Within ML-r2SCAN+rVV10, amorphous (Ta<sub>2</sub>O<sub>5</sub>)<sub>0.4</sub>(Al<sub>2</sub>O<sub>3</sub>)<sub>0.339</sub>(BaO)<sub>0.261</sub> (remark: a learned potential made the glass) is found to have a mass density of 6.0 g/cm³.
NbRu<sub>2</sub>Sc (space group No. 216) was studied in ML-DFT-r2SCAN, where its enthalpy of formation equals -0.5 eV per atom.
Bi<sub>5</sub>GeO<sub>12</sub>Sn (space group No. 107) was studied in ML-DFT-r2SCAN, where its estimated band-gap energy equals 0.0 eV.
monolayer PdS2 on Fe(100) was studied in ML-r2SCAN+rVV10, where its work of adhesion W<sub>adh</sub> for rigid separation equals 4.2 J/m².